Nd2SrAl2S7 (ML-estimated shear modulus: 29 GPa)